Estimated by a model fitted to DFT

When the Fe3Si (110)/Y2C3 (110) interface is calculated with ML-estimated r2SCAN+rVV10, the work of separation is 2.3 J/m².
When the PdCu3 (110)/CaF2 (110) interface is calculated with ML-estimated r2SCAN+rVV10 (remark: this method failed a lab check: work of separation), the work of separation is 1.02 J/m².
We ran ML-estimated r2SCAN+rVV10 on Fm-3m Au(100) on R-3m B(11-20) (remark: this method failed a lab check: work of separation) and found that its work of separation is 2.59 J/m².
When the Zr3Te (101)/Zr2InN (0001) interface is calculated with ML-estimated r2SCAN+rVV10, the work of separation is 2.92 J/m².
We ran ML-estimated r2SCAN+rVV10 on R-3m CsICl2(12-32) on P63mc PbI2(0001) and found that its work of separation is 0.15 J/m².
We ran ML-estimated r2SCAN+rVV10 on the Zr5Te4 (100)/ScPd3 (110) interface and found that its work of separation is 1.99 J/m².
When the Sr2NBr (10-14)/cubic CdS (110) interface is calculated with ML-estimated r2SCAN+rVV10, the work of separation is 0.89 J/m².
We ran ML-estimated r2SCAN+rVV10 on the Sr (10-11)/hexagonal Co (10-10) interface and found that its work of separation is 2.51 J/m².
When P63/mmc Zn(0001) on R-3m Bi3Se4(0001) is calculated with ML-estimated r2SCAN+rVV10, the work of separation is 0.41 J/m².
We ran ML-estimated r2SCAN+rVV10 on the LaRu2 (110)/HfW2 (100) interface and found that its work of separation is 4.78 J/m².
When the ScNi2 (111)/CaAg (010) interface is calculated with ML-estimated r2SCAN+rVV10, the work of separation is 2.44 J/m².
We ran ML-estimated r2SCAN+rVV10 on the NbP (103)/Sr2NBr (0001) interface (remark: this method failed a lab check: work of separation) and found that its work of separation is 0.37 J/m².
When the FeNi (101)/PbS (111) interface is calculated with ML-estimated r2SCAN+rVV10 (remark: this method failed a lab check: work of separation), the work of separation is 0.7 J/m².
When the WSi2 (110)/MgAl2O4 (111) interface is calculated with ML-estimated r2SCAN+rVV10 (remark: this method failed a lab check: work of separation), the work of separation is 2.26 J/m².
When Fm-3m LaMg3(111) on Fd-3m YIr2(111) is calculated with ML-estimated r2SCAN+rVV10, the work of separation is 3.78 J/m².
When Ag (111) on RhSi (110) (FeSi structure) is calculated with ML-estimated r2SCAN+rVV10 (remark: this method has passed no lab check, and failed one on pairs that react), the work of separation is 2.16 J/m².